formula; space group; theory; result
monoclinic Ge3 Mg2 O8; C2/m, monoclinic; ML-HSE06; optical reflectivity at photon energies below E_g 0.08
orthorhombic Br8 Cu1 Mn2; Pmmm, orthorhombic; ML-r2SCAN+U+rVV10; ρ 4.5 g cm⁻³
monoclinic Bi2 Mg3 P2 Sb4 Zn3; C2/c, monoclinic; ML-r2SCAN+rVV10; energy of cohesion 2.7 eV per atom
orthorhombic Mo4 N1 Ti4 W1 Zr10; Fmm2, orthorhombic; ML-r²SCAN; phonon free energy F_ph(1000 K) -385 meV atom⁻¹